{"compound": "MnTaNbW", "space_group": "F-43m, No. 216", "method": "ML-r²SCAN", "reflectance (λ = 633 nm) [%]": 55.8}
{"compound": "BaIrAl2Ge", "space_group": "Imm2, No. 44", "method": "ML-r²SCAN", "reflectance (λ = 650 nm) [%]": 52.1}
{"compound": "Nb4Ga3SnO4F19", "space_group": "Cm, No. 8", "method": "ML-r2SCAN + SOC", "magnitude of the valence-band spin splitting [meV]": 0.11}
{"compound": "TiMoAl6", "space_group": "Cmmm, No. 65", "method": "ML-r²SCAN", "unscreened Drude plasma frequency ħω_p [eV]": 2.69}
{"compound": "Sn2PtRhAu3", "space_group": "P3m1, No. 156", "method": "ML-r²SCAN", "cohesive energy per atom with spin-orbit coupling (SOC) [eV per atom]": 4.09}
{"compound": "NbV3C2", "space_group": "Imma, No. 74", "method": "ML-r2SCAN+rVV10", "ε′(633 nm)": 3.3}
{"compound": "Cu3PSe4(010) on a hexagonal ZnS(10-10) [4H polytype] substrate", "method": "ML-r2SCAN+rVV10 with HSE06 band edges", "conduction band offset Ec(Cu3PSe4) − Ec(ZnS) [eV]": -1.18}
{"compound": "CuPd(110) on TaN(10−10) (tungsten carbide structure)", "method": "ML-r2SCAN+rVV10", "remark": "this method failed a lab check", "equilibrium wetting angle θeq [degrees]": 80}